Ge8H7CuO2S (Pc)
functional: ML-r2SCAN+rVV10
hole effective mass m_h*: 0.92 m_e

lithium iodide (100) [Fm3̄m]/Ba₅Nb₄O₁₅ (0001) [P3̄m1]
functional: ML-r2SCAN+rVV10 with HSE06 band edges
hole barrier from LiI into Ba₅Nb₄O₁₅: 1.28 eV

amorphous 64.5HfO₂·26.2SnO₂·9.3Ga₂O₃
functional: ML-r2SCAN+rVV10
remark: a learned potential made the glass
modulus of elasticity: 139 GPa

Ca₁₄CoMnO₁₆ (P4/mmm, No. 123)
functional: ML-r2SCAN+U
remark: without LO-TO splitting
ω_max(Γ): 517 cm⁻¹

LiCaP (P4/nmm, No. 129)
functional: ML-HSE06 with spin-orbit coupling where it matters, averaged at 300 K, over all directions
average hole effective mass (HSE06): 0.49 m_e

NaSbTeS (Cc, No. 9)
functional: ML-r2SCAN+rVV10
shear modulus of elasticity: 11.9 GPa

Ba₃AgIn₂ (Cmmm, No. 65)
functional: ML-r²SCAN
Drude plasma frequency: 3.61 eV

interface between thallium (0001) and B-terminated scandium diboride (0001) (aluminium diboride type)
functional: ML-r2SCAN+rVV10
remark: this method failed a lab check
W_sep: 2.05 J m-2

NaLa2HO3 (Immm), at 300 K
functional: ML-r²SCAN
k_L (no isotope scattering): 4.7 W m⁻¹ K⁻¹

CoSiF₆ (P1, No. 1)
functional: ML-r2SCAN+U
electron band mass: 47 m_e

junction between potassium tantalate and SrGe₀.₇₅Zr₀.₂₅O₃ (substrate: PbSnO₃(001))
functional: an ML model of a dielectric-dependent hybrid + SOC
remark: this method failed a lab check
electron barrier from KTaO₃ into SrZr₀.₂₅Ge₀.₇₅O₃: 0.62 eV

amorphous SiO₂/HfO₂ gate stack with 50% Ho–50% Tl oxide dipole layer
functional: ML-r²SCAN
remark: a learned potential made the glass; this method failed a lab check; the HfO2 is largely crystalline
V_th shift: -0.776 V

RuZn₃/InAlAs₂ (001) Schottky junction
functional: ML-r2SCAN with HSE06 band edges
remark: this method failed a lab check
Schottky barrier Φ_n: 0.51 eV

a-Si₀.₈₈B₀.₁₂O₀.₉₉N₀.₆₃₃
functional: ML-r²SCAN
remark: a learned potential made the glass
static dielectric constant: 5.27

In0.375Ga0.625As0.8125Sb0.1875/GaAs on GaAs(001)
functional: ML-HSE06 + SOC
remark: this method failed a lab check
electron barrier from In₀.₃₇₅Ga₀.₆₂₅As₀.₈₁₂₅Sb₀.₁₈₇₅ into GaAs: 0.28 eV

Ta₀.₈Si₀.₂O₂.₄/indium arsenide insulator-semiconductor interface
functional: ML-r2SCAN with hybrid band edges
remark: a learned potential made the glass; this method failed a lab check
electron tunneling barrier: 2.71 eV

CsTl₂AlF₆ (Fm3̄m, No. 225), (110) surface plane
functional: ML-r²SCAN
ionization potential: 6.85 eV

ZrV₉P₁₄Pd₃ (P3̄m1, No. 164)
functional: ML-r²SCAN
bulk modulus: 152 GPa

CuZn(110) on LaPO4(010) (monazite structure)
functional: ML-r2SCAN+rVV10
remark: this method failed a lab check
W_sep: 0.51 J m-2

K₂Eu₂Cd₃Sn₆I₂₄ (C2/m, No. 12)
functional: ML-r2SCAN+rVV10
hole effective mass m_h*: 11.2 m_e

Co₄BeSi₂O₈(O₂) (P2₁, No. 4)
functional: ML-r²SCAN
shear modulus of elasticity: 65 GPa

ZnSnO₃ (R3c, No. 161), Al_Zn
functional: ML-HSE
remark: further charges may be stable
(+1/0) thermodynamic transition level above the valence band edge: 3.15 eV

interface between ruthenium aluminide (110) and hafnium silicate (100) (zircon type)
functional: ML-r2SCAN+rVV10
remark: this method failed a lab check
W_sep: 1.08 J m-2

HfTi/hafnium oxide interface, with 2 O/nm² at the interface
functional: ML-r²SCAN
remark: a learned potential made the glass; this method failed a lab check
EWF: 3.55 eV

CsAlSeS (P2₁/c, No. 14), (201) surface plane, from the bulk band edges
functional: ML-HSE
ionization potential: 5.53 eV

InSi₃/hafnium oxide interface
functional: ML-r²SCAN
remark: a learned potential made the glass
unrelaxed W_sep: 1.45 J m-2

junction between aluminum arsenide and GaP₀.₆₈₇₅As₀.₃₁₂₅ (substrate: GaAs₀.₃₇₅P₀.₆₂₅(110))
functional: ML-HSE06 + SOC
remark: this method failed a lab check
electron barrier from AlAs into GaAs₀.₃₁₂₅P₀.₆₈₇₅: 0.56 eV

LaZn (111) [Pm3̄m] deposited on nickel (100) [Fm3̄m]
functional: ML-r2SCAN+rVV10
remark: this method failed a lab check
W_sep: 3.51 J m-2

La₃GeTe₂ (Fddd, No. 70)
functional: ML-r²SCAN
Drude plasma frequency: 3.03 eV

TiPd₂Fe₄ (Cmmm, No. 65)
functional: ML-r²SCAN
Drude plasma frequency: 4.53 eV

Ca2SiO4 (R-3), (21-31) surface, from the bulk band edges
functional: ML-HSE
ionization potential: 6.10 eV

AlSb/Ge on In0.3125Ga0.6875As(001)
functional: ML-HSE06 + SOC
remark: this method failed a lab check
hole barrier from AlSb into Ge: -0.15 eV